ML-r2SCAN gives scandium aluminum vanadium oxide (ScAl3V4O16) [C222, No. 21] (300 K) a phonon thermal diffusivity Dph of 2.6 mm²/s.
ML-r2SCAN predicts that Ag9SbAs2S12 [I-42m, No. 121] (300 K) has a phonon thermal diffusivity Dph of 0.28 mm²/s.
ML-r2SCAN predicts that Ca2SnSe3F2 [Pnma, No. 62] (300 K) has a phonon thermal diffusivity Dph of 0.5 mm²/s.
ML-r2SCAN predicts that La3O3(AsO4) [Cmc2_1, No. 36] (300 K) has a phonon thermal diffusivity Dph of 1.0 mm²/s.
ML-r2SCAN gives calcium nitride (Ca3N2) [R-3c, No. 167] (300 K) a phonon thermal diffusivity Dph of 3.9 mm²/s.
ML-r2SCAN+rVV10 gives Ba2Sb2S5 [Aea2, No. 41] (300 K) a phonon thermal diffusivity Dph of 0.5 mm²/s.
ML-r2SCAN predicts that silver manganese tin selenide (Ag2MnSnSe4) [Pmn2_1, No. 31] (300 K) has a phonon thermal diffusivity Dph of 0.38 mm²/s.
ML-r2SCAN gives scandium gallium hafnium oxide (Sc3Ga5HfO14) [P321, No. 150] (300 K) a phonon thermal diffusivity Dph of 1.7 mm²/s.
ML-r2SCAN gives Li3MgSiN3 [Pbca, No. 61] (300 K) a phonon thermal diffusivity Dph of 2.3 mm²/s.
ML-r2SCAN+rVV10 predicts that GeCO3 [P2_1/m, No. 11] (300 K) has a phonon thermal diffusivity Dph of 1.0 mm²/s.
ML-r2SCAN+U gives Sb2NiAlO6 [R3, No. 146] (300 K) a phonon thermal diffusivity Dph of 2.1 mm²/s.
ML-r2SCAN predicts that radium lutetium oxide (Ra2Lu2O5) [Ima2, No. 46] (300 K) has a phonon thermal diffusivity Dph of 1.3 mm²/s.